Approximate values from a learned model for real and hypothetical materials

Crystal	Theory	Remark	Estimated Tauc gap [eV]
non-crystalline HfO2-BaO-Al2O3 (molar ratio 41.7:39.3:19)	ML-r2SCAN with HSE06's shift	a learned potential made the glass; this method failed a lab check	5.45
non-crystalline TiO2-ZrO2-Y2O3 (molar ratio 67.4:29:3.6)	ML-r2SCAN with HSE06's shift	a learned potential made the glass; this method failed a lab check	4.16
non-crystalline P0.47Si0.26Ba0.17Zr0.1O1.45N0.41	ML-r2SCAN with HSE06's shift	a learned potential made the glass; this method failed a lab check	4.72
amorphous Si89Zr11 oxynitride with 29% N	ML-r2SCAN with HSE06's shift	a learned potential made the glass; this method failed a lab check	4.27
non-crystalline B2O3-Al2O3-SiO2 (molar ratio 32.8:27.2:40)	ML-r2SCAN with HSE06's shift	a learned potential made the glass; this method failed a lab check	6.98
non-crystalline Se45In30Sb25	ML-r2SCAN with HSE06's shift	a learned potential made the glass; this method failed a lab check	0.57
amorphous Pb51Ta49 oxide	ML-r2SCAN with HSE06's shift	a learned potential made the glass; this method failed a lab check	3.86
amorphous As43Sb12Ga12Se33	ML-r2SCAN with HSE06's shift	a learned potential made the glass; this method failed a lab check	0.93
amorphous Ga12Si15Se73	ML-r2SCAN with HSE06's shift	a learned potential made the glass; this method failed a lab check	1.69
non-crystalline TiO2-Bi2O3-PbO (molar ratio 51.5:17:31.6)	ML-r2SCAN with HSE06's shift	a learned potential made the glass; this method failed a lab check	3.45
non-crystalline SiO2-Ga2O3 (molar ratio 73.4:26.6)	ML-r2SCAN with HSE06's shift	a learned potential made the glass; this method failed a lab check	4.73
non-crystalline HfO2-SiO2-TiO2 (39 mol% SiO2 and 5 mol% TiO2, balance HfO2)	ML-r2SCAN with HSE06's shift	a learned potential made the glass; this method failed a lab check	4.76
amorphous Hf79Al11La10 oxide	ML-r2SCAN with HSE06's shift	a learned potential made the glass; this method failed a lab check	5.57
amorphous Ge20S48Pb32	ML-r2SCAN with HSE06's shift	a learned potential made the glass; this method failed a lab check	1.48
non-crystalline Hf0.34Te0.34Si0.32O1.38N0.41	ML-r2SCAN with HSE06's shift	a learned potential made the glass; this method failed a lab check	3.47
amorphous Te66Al22Ni12 oxide	ML-r2SCAN with HSE06's shift	a learned potential made the glass; this method failed a lab check	3.69
amorphous Ge47Mo30Zr23 oxide	ML-r2SCAN with HSE06's shift	a learned potential made the glass; this method failed a lab check	4.25
amorphous Zr37Al32Ti16La15 oxide	ML-r2SCAN with HSE06's shift	a learned potential made the glass; this method failed a lab check	4.54
amorphous Ta69Sr21Ga10 oxide	ML-r2SCAN with HSE06's shift	a learned potential made the glass; this method failed a lab check	4.83
non-crystalline HfO2-La2O3-Al2O3-TeO2 (molar ratio 62.7:17.3:16:4)	ML-r2SCAN with HSE06's shift	a learned potential made the glass; this method failed a lab check	5.19
non-crystalline Hf0.78Zr0.19Al0.03O1.14N0.56	ML-r2SCAN with HSE06's shift	a learned potential made the glass; this method failed a lab check	3.49
non-crystalline Ta2O5-Y2O3-SiO2 (molar ratio 68.8:14.7:16.5)	ML-r2SCAN with HSE06's shift	a learned potential made the glass; this method failed a lab check	4.79
non-crystalline Te65S21Ga14	ML-r2SCAN with HSE06's shift	a learned potential made the glass; this method failed a lab check	0.61
non-crystalline Se68Si20Ge7Ag5	ML-r2SCAN with HSE06's shift	a learned potential made the glass; this method failed a lab check	1.70
non-crystalline Si0.94Ca0.06O1.23N0.48	ML-r2SCAN with HSE06's shift	a learned potential made the glass; this method failed a lab check	5.53
non-crystalline Ta2O5-Al2O3 (molar ratio 56:44)	ML-r2SCAN with HSE06's shift	a learned potential made the glass; this method failed a lab check	4.87
non-crystalline Se70Te22Ge8	ML-r2SCAN with HSE06's shift	a learned potential made the glass; this method failed a lab check	1.09
amorphous C68Y32 oxynitride with 74% N	ML-r2SCAN with HSE06's shift	a learned potential made the glass; this method failed a lab check	3.79
non-crystalline Si0.72Mg0.11La0.09Al0.08O1.2N0.4	ML-r2SCAN with HSE06's shift	a learned potential made the glass; this method failed a lab check	5.54
amorphous Zr84Hf10La6 oxynitride with 50% N	ML-r2SCAN with HSE06's shift	a learned potential made the glass; this method failed a lab check	2.99
non-crystalline Te67Mg22Ge7S4	ML-r2SCAN with HSE06's shift	a learned potential made the glass; this method failed a lab check	0.95
non-crystalline Se68In19Ag7Si6	ML-r2SCAN with HSE06's shift	a learned potential made the glass; this method failed a lab check	1.18